Surrogate-model predictions

Q: What does ML-HSE06 give for a vacant Hf site complexed with the Mn interstitial in monoclinic HfO2 (No. 14) (remark: shallow levels aren't counted)?
A: The transition level above valence band (+1/-1) is 1.95 eV.

Task: estimate the surrogate HSE06 result for a B atom occupying an Al lattice site complexed with a Mn atom occupying an Al lattice site in wurtzite AlN (remark: shallow levels aren't counted).
Answer: transition level above valence band (+2/+1) 0.84 eV